Task: estimate the ML-r2SCAN result for Sc8Cu2Mn (Imm2, #44).
Answer: imaginary dielectric function ε2 (interband only) at 3 eV 11.5